Estimates, from a fitted model

# ML-estimated Debye temperature Θ_D [kelvin]
Ba3ZnRhO6, 300
HoV2, 202
Fe3RuSi [P213], 425
GePtRh2, 273
DyPt2Pb, 198
HfRhSi, 341
GdSnGe, 246
Mn2.15Si2Se1.5S3.5, 247
S0.95N0.05, 183
SmAl5Co, 507
Y3CuSiTe7, 206
Sb3Ru, 269
LaRu4C12, 515
RbV2O4, 402
Mg2MnSn3 [Cmcm], 261
CaPtCd2, 206